Estimates for ideal, clean interfaces

Within ML-predicted r2SCAN+rVV10, P-3m1 Zr5Te6(11-20) on R-3m RbSmS2(0001) (remark: this method failed a lab check: work of separation) is found to have a work of separation (WoS) of 0.34 J/m2.
silicon carbide (111)A (F4̄3m)/rhombohedral copper gallium oxide (011̄2) was studied in ML-predicted r2SCAN+rVV10, where its work of separation (WoS) equals 2.38 J/m2.
Within ML-predicted r2SCAN+rVV10, tetragonal copper indium diselenide (110)/cubic rubidium oxide (111) is found to have a work of separation (WoS) of 0.44 J/m2.
monoclinic Ni₃Sn₄(100)/AlB2-type ytterbium disilicide (112̄0) was studied in ML-predicted r2SCAN+rVV10, where its work of separation (WoS) equals 2.45 J/m2.
nickel monoaluminide (110)/molybdenum disilicide-type tungsten disilicide (101) was studied in ML-predicted r2SCAN+rVV10 (remark: this method has passed no lab check, and failed one on pairs that react), where its interfacial cleavage energy equals 3.52 J/m2.
Within ML-predicted r2SCAN+rVV10, hexagonal molybdenum monocarbide (112̄0)/hexagonal tungsten mononitride (101̄0) is found to have a work of separation (WoS) of 3.26 J/m2.
Within ML-predicted r2SCAN+rVV10, tetragonal Pd₄Se(100)/PuBr3-type dysprosium chloride (021) (remark: this method failed a lab check: work of separation) is found to have a work of separation (WoS) of 0.65 J/m2.
Cmcm NaAlF4(010) on R-3m KHoS2(0001) was studied in ML-predicted r2SCAN+rVV10, where its work of separation (WoS) equals 0.47 J/m2.
Within ML-predicted r2SCAN+rVV10, L12 trinickel silicide (110)/cubic Mo₃Ge(100) is found to have a work of separation (WoS) of 5.04 J/m2.
Within ML-predicted r2SCAN+rVV10, gold(001)/thortveitite-type yttrium disilicate (111) (remark: this method failed a lab check: a work of adhesion's change between two substrates) is found to have an interfacial cleavage energy of 0.68 J/m2.
Within ML-predicted r2SCAN+rVV10, orthorhombic barium carbonate (001)/hexagonal lithium peroxide (0001) is found to have a work of separation (WoS) of 1.41 J/m2.
cubic scandium antimonide (100)/L10 platinum manganese (101) was studied in ML-predicted r2SCAN+rVV10, where its work of separation (WoS) equals 2.19 J/m2.
cubic LaNi₂(100)/C49 zirconium disilicide (001) was studied in ML-predicted r2SCAN+rVV10, where its work of separation (WoS) equals 2.99 J/m2.
Within ML-predicted r2SCAN+rVV10, cubic MgAu(110)/cubic iron monosilicide (110) (remark: this method failed a lab check: work of separation) is found to have a work of separation (WoS) of 2.49 J/m2.
Within ML-predicted r2SCAN+rVV10, orthorhombic Pt₂Ge₃(100)/cubic potassium hexachloroplatinate (111) (remark: this method failed a lab check: work of separation) is found to have a work of separation (WoS) of 0.84 J/m2.
R-3m Y2C(0001) on R-3m Ca2AsI(0001) was studied in ML-predicted r2SCAN+rVV10 (remark: this method failed a lab check: work of separation), where its work of separation (WoS) equals 0.71 J/m2.